| Compound | Space group | System | Functional | Remark | Result |
|---|---|---|---|---|---|
| HfZr$_{2}$O$_{6}$ (1 1 1) | C2/c | from the bulk band edges | ML-DFT-r2SCAN | - | E$_{vac}$ − E$_{VBM}$ 7.24 eV |
| amorphous Sn0.8Sr0.2O1.1N0.47 on GaN | - | - | ML-r2SCAN with hybrid band edges | a learned potential made the glass; this method failed a lab check | conduction band offset (CBO, Sn$_{0.8}$Sr$_{0.2}$O$_{1.1}$N$_{0.47}$ relative to GaN) -0.55 eV |
| Hf$_{0.54}$Ti$_{0.25}$Ga$_{0.21}$O$_{x}$ glass | - | - | ML-DFT-r2SCAN | a learned potential made the glass | zero-frequency dielectric constant 19.4 |
| HfZr$_{8}$P$_{5}$N (1 1 0) | C2/m | - | ML-DFT-r2SCAN | - | electron work function 3.62 eV |
| KLiCrO$_{4}$ | P2$_{1}$/c | - | ML-DFT-r2SCAN | - | E$_{form}$ -2.14 eV per atom |
| α-In$_{2}$Se$_{3}$ monolayer (octahedral In down)/Ir(110) interface | - | - | ML-r2SCAN+rVV10 | - | unrelaxed work of adhesion 2.52 J/m2 |
| ScAl$_{3}$N$_{4}$ | Cm | S$_{\mathrm{i}}$ defect | an ML model of the study of a defect (r2SCAN, against HSE06's band edges) | further charges may be stable | formation energy of the defect with the Fermi level at mid-gap, under growth conditions that favour it 4.88 eV |
| Tl$_{2}$CaCl$_{8}$ | C2/m | - | ML-r2SCAN+rVV10 | - | E$_{form}$ -1.40 eV per atom |
| SrRuVO$_{5}$ | P2$_{1}$/c | - | ML-DFT-r2SCAN | - | effective mass of electrons 4.9 m_e |
| Cu3Ta7O19 | C2 | - | ML-HSE06, on the structure from r2SCAN+U | - | HSE06 electronic dielectric constant 5.09 |
| MgNi$_{4}$O$_{8}$ | R3m | H$_{\mathrm{O}}$ defect | ML-r2SCAN with HSE06 band edges | further charges may be stable | (0/+) charge transition level above the VBM 1.19 eV |
| NiPu$_{2}$Se$_{4}$ | C2/m | - | ML-DFT-r2SCAN | - | E$_{form}$ -1.42 eV per atom |
| SrZn$_{2}$TeO$_{6}$ | C2/c | strontium vacancy (V$_{\mathrm{Sr}}$) diffusion, ion charge: 2, path: the easiest | ML-r2SCAN on a learned potential's paths | - | activation energy for migration 1.97 eV |
| Sr3RhN | Pm-3m | - | ML-r2SCAN+rVV10 | without LO-TO splitting | highest Γ-point phonon frequency 321 cm⁻¹ |
| RbSbU$_{2}$V$_{2}$O$_{12}$ | P2$_{1}$/c | - | ML-DFT-r2SCAN | - | estimated E$_{g}$ 0.79 eV |
| Ti$_{2}$Ga on an AlGaAs$_{2}$(001) substrate | - | - | ML-DFT-r2SCAN | - | specific interfacial energy 0.44 J/m2 |